These calculated values have been blurred a little, so none is exact

When Ta migration by the interstitial mechanism in HfO2 (space group Pca21) (polar orthorhombic, charge +5) is calculated with approximate HSE, the migration barrier (along [0 0 1]) is 2.72 eV.